# Properties predicted by machine learning for materials that may not exist (not calculations)

We ran ML-r²SCAN on amorphous SiO2/HfO2 with an oxide layer of 50% La and 50% Zr (remark: a learned potential made the glass; this method failed a lab check; the HfO2 is largely crystalline) and found that its threshold shift is -0.400 V.
When the a-SiO2/a-HfO2 heterostructure with a ternary oxide interlayer of 75 cation% Ta and 25 cation% Ba is calculated with ML-r²SCAN (remark: a learned potential made the glass; this method failed a lab check; the HfO2 is largely crystalline), the threshold shift is -0.550 V.
We ran ML-r²SCAN on the a-SiO2/a-HfO2 heterostructure with a ternary oxide interlayer of 75 cation% Dy and 25 cation% In (remark: a learned potential made the glass; this method failed a lab check; the HfO2 is largely crystalline) and found that its threshold shift is -0.316 V.
When the a-SiO2/a-HfO2 heterostructure with a ternary oxide interlayer of 75 cation% Zr and 25 cation% Sr is calculated with ML-r²SCAN (remark: a learned potential made the glass; this method failed a lab check; the HfO2 is largely crystalline), the threshold shift is -0.417 V.
When the a-SiO2/a-HfO2 heterostructure with a ternary oxide interlayer of 75 cation% Po and 25 cation% Ba is calculated with ML-r²SCAN (remark: a learned potential made the glass; this method failed a lab check; the HfO2 is largely crystalline), the threshold shift is -1.049 V.
We ran ML-r²SCAN on amorphous SiO2/HfO2 with an oxide layer of 50% Ga and 50% Th (remark: a learned potential made the glass; this method failed a lab check; the HfO2 is largely crystalline) and found that its threshold shift is -0.144 V.
We ran ML-r²SCAN on the a-SiO2/a-HfO2 heterostructure with a ternary oxide interlayer of 75 cation% La and 25 cation% Ca (remark: a learned potential made the glass; this method failed a lab check; the HfO2 is largely crystalline) and found that its threshold shift is -0.736 V.
When the a-SiO2/a-HfO2 heterostructure with a ternary oxide interlayer of 75 cation% Tc and 25 cation% B is calculated with ML-r²SCAN (remark: a learned potential made the glass; this method failed a lab check; the HfO2 is largely crystalline), the threshold shift is -0.219 V.